Throughout this document, values are a machine-learned model's estimates of what the named functional would produce, not calculations or measurements. Some random noise has been added.

In the case of the complex formed when aluminum at an interstitial site joins the vacancy-centred SeV cluster in α-Ge, the interstitial binding energy (relative to the existing neutral cluster and a distant neutral interstitial, positive if bound) from ML-estimated HSE06 is 4.63 eV.
Here the segregation energy per atom (most stable interface position minus a position inside the semiconductor) for aluminum on a host lattice site at the interface of Pd2Ge on Si(111) (remark: an idealized interface) is given by ML-estimated r2SCAN as -1.4 eV.
Evaluating the binding energy of the complex (isolated defects minus complex) for neutral defects for the F–Y complex (Fᵢ–Y_Ti) in anatase (titania) with ML-estimated HSE06 gives 1.0 eV.
For the dopant segregation energy (best interface site relative to the semiconductor interior, negative if the interface is preferred) for aluminum at an interstitial site located at the Si(001)/Au2Ga boundary (remark: an idealized interface), the ML-estimated r2SCAN value is -2.6 eV.
Entry for a chlorine–titanium defect pair (Cl_{O}–Ti_{i}) in B4 ZnO: ML-estimated HSE06 complex binding energy for neutral defects (positive means attraction) = -0.39 eV.
The predicted relaxed interfacial work of separation for the interface between Ni(111) and TaN-terminated TaN(11-21) (ε-TaN structure) containing fluorine impurities at 3.8e14 cm⁻² (remark: this method has passed no lab check, and failed one on pairs that react), using ML-estimated r2SCAN+rVV10, is 1.5 J m-2.
The entry for the Nb3Rh/Si(001) interface with phosphorus occupying one Si site (remark: an idealized interface) records the ML-estimated r2SCAN interfacial dopant segregation energy as -0.25 eV.
[ML-estimated r2SCAN+rVV10] The work of adhesion (energy per area to part the interface into relaxed surfaces, leaving the impurity where the energy is lower) for Rh(111) on CaCO3(10-14) (calcite type) with an amount of silicon equivalent to 0.38 ML trapped beneath the film (remark: this method failed a lab check: a work of adhesion's change between two substrates) is about 0.4 J m-2.
The predicted interstitial detachment energy (cost of moving the added interstitial far from the cluster, all species neutral) for a vacancy decorated with one As on adjacent substitutional sites in elemental silicon-I after capturing an extra fluorine atom between lattice sites, using ML-estimated HSE06, is 2.6 eV.
ML-estimated HSE06 | the $\mathrm{P_{O}}$-$\mathrm{Na_{Sn}}$ associate in tetragonal tin monoxide | E$_b$ for neutral pair from neutral constituents (> 0 is attractive) | about -0.2 eV
The ML-estimated r2SCAN prediction for the interfacial work of separation of Cu(001) deposited over boron at a dose of 2.5e14 cm^-2 on TiN(001) (rock salt type) (remark: not checked against measurements) is about 1.88 J m-2.
Applied to an overlayer of Tl(0001) on TiC(001) (rock salt type) with nitrogen at a coverage of 2/3 ML at the buried interface (remark: not checked against measurements), ML-estimated r2SCAN gives the relaxed separation work (lower of the values for leaving the impurity on the film or on the substrate) as 0.6 J m-2.
In the case of P on O's site next to interstitial Pd in hexagonal La2O3 (P-3m1), the binding energy (positive if they attract) (between neutral defects) from ML-estimated HSE06 is 3.3 eV.
The best-site segregation energy (interface minus semiconductor interior) obtained with ML-estimated r2SCAN for the Sb (arsenic type)/Ge(110) heterointerface hosting a single copper interstitial (remark: an idealized interface) is about -1.4 eV.
Our ML-estimated r2SCAN+rVV10 estimate of the work of separation (relaxed separated slabs minus the joined interface, per unit area, with the impurity on its preferred side) for the Zn(0001)/Ga2O3(100) (β-gallia structure) junction incorporating 10.4 oxygen atoms per square nanometre (remark: this method failed a lab check: a work of adhesion's change between two substrates) is 1.1 J m-2.
The entry for beryllium on a host lattice site located at the Si(110)/Zn boundary (remark: an idealized interface) records the ML-estimated r2SCAN best-site segregation energy (interface minus semiconductor interior) as about -1.25 eV.
With ML-estimated r2SCAN, the solute segregation energy (energy with the dopant at its preferred interface site less that with it in the semiconductor) for the Ti_i defect at the interface of Si(001) with an overlayer of a-Ta0.9Nb0.1O2.5 (remark: an idealized interface; a learned potential made the glass) is -1.55 eV.
Density functional theory with ML-estimated HSE06 puts the E_bind for neutral defects (isolated defects minus complex) for the Al(Si)–La(Si) pair in diamond cubic Si at 1.3 eV.
